Q: What does ML-r2SCAN give for Mg3Zn3In12RhW (P3_121)?
A: The compression modulus is 63 GPa.